Approximate values: calculated results with some random noise added.

Density functional theory with approximate HSE06 hybrid DFT puts the energy to transfer the dopant from the Si₀.₂₅Ge₀.₇₅ interior to the interface for Tl_Ge or Tl_Si at the Ge/Si₀.₂₅Ge₀.₇₅(001) heterointerface (1.59×10¹⁴ cm⁻²) (remark: the alloy is an ordered stand-in) at about -0.03 eV.
Checked the approximate HSE06 hybrid DFT energy to transfer the dopant from the Al₀.₂₅Ga₀.₇₅As interior to the interface for Cd substituting for Al or Ga at the Al₀.₂₅Ga₀.₇₅As/GaAs(001) interface (1.56×10¹⁴ cm⁻²) and got about 0.01 eV.
In this work, the energy change on moving the impurity from bulk germanium to the interface for indium occupying Ge or Si lattice sites at the interface of germanium on (001)-oriented silicon (1.69×10¹⁴ cm⁻²) at the approximate HSE06 hybrid DFT level is 0.16 eV.
As for interstitial Cl at the Al₀.₅Ga₀.₅As/GaAs(001) interface (1.56×10¹⁴ cm⁻²), the energy to transfer the dopant from the Al₀.₅Ga₀.₅As interior to the interface with approximate HSE06 hybrid DFT comes out at -0.10 eV.
Within approximate r2SCAN meta-GGA, the energy to transfer the dopant from the In₀.₅Al₀.₅As interior to the interface for Mg substituting for Al or In at the In₀.₅Al₀.₅As/InP(001) interface (0.72×10¹⁴ cm⁻²) comes to about -0.01 eV.
Evaluating the energy to transfer the dopant from the In₀.₅Ga₀.₅As interior to the interface for Si in place of Ga or In at the interface of In0.5Ga0.5As on InP(001) (1.43×10¹⁴ per cm²) (remark: another sort of site lies lower) with approximate r2SCAN meta-GGA gives 0.02 eV.
Property: energy to transfer the dopant from the Si₀.₅Ge₀.₅ interior to the interface; system: S substituting for Ge or Si at the Si₀.₅Ge₀.₅/Si(111) heterointerface (1.95×10¹⁴ cm⁻²) (remark: the alloy is an ordered stand-in); approximate r2SCAN meta-GGA value: -0.21 eV.
With the approximate r2SCAN meta-GGA functional, the energy change on moving the impurity from bulk germanium to the interface for lead occupying Ge or Si lattice sites at the interface of germanium on (110)-oriented silicon (0.8×10¹⁴ cm⁻²) works out to -0.1 eV.
Approximate r2SCAN meta-GGA energy to transfer the dopant from the Si₀.₇₅Ge₀.₂₅ interior to the interface for interstitial Br at the Si₀.₇₅Ge₀.₂₅/Si(001) interface (0.84×10¹⁴ cm⁻²) (remark: the alloy is an ordered stand-in): 0.0 eV.
For the energy change on moving the impurity from bulk silicon to the interface of Al in place of Ge or Si at the interface of Si0.5Ge0.5 on Si(110) (1.19×10¹⁴ per cm²) (remark: the alloy is an ordered stand-in), approximate HSE06 hybrid DFT yields -0.28 eV.
Applied to Sc in place of Al or Ga at the interface of AlAs on GaAs(001) (1.56×10¹⁴ per cm²), approximate r2SCAN meta-GGA gives the energy to transfer the dopant from the GaAs interior to the interface as -0.13 eV.
Approximate r2SCAN meta-GGA puts the energy to transfer the dopant from the Si₀.₇₅Ge₀.₂₅ interior to the interface for Be in place of Ge or Si at the interface of Si on Si0.75Ge0.25(001) (0.83×10¹⁴ per cm²) (remark: the alloy is an ordered stand-in) at 0.10 eV.
